Machine-learning estimates, not calculations

[surrogate HSE06] SiC, W_Si–V_Si pair [+2], 3C: kinetic barrier to long-range diffusion = 5.34 eV
[ML-HSE06] cubic Y2O3 (space group Ia-3), Ca in place of one Y atom paired with substitutional Mn on the Y sublattice (remark: shallow levels aren't counted): thermodynamic +2/+1 level above the valence band = 0.28 eV